Machine-learning estimates, not calculations

CuAu(110) [P4/mmm]/copper cadmium germanium selenide (001) [I-42m]
functional: estimated r2SCAN+rVV10
remark: this method failed a lab check: work of separation
work of separation: 1.04 J/m²

beryllium(10-11) [P63/mmc]/VNi3(101) [I4/mmm]
functional: estimated r2SCAN+rVV10
work of separation: 5.15 J/m²